Q: What does ML-r²SCAN+rVV10 give for monoclinic La2Ti4SnWO15 [P2_1/c] (remark: without LO-TO splitting)?
A: The highest-frequency Γ mode without LO–TO splitting is 876 cm⁻¹.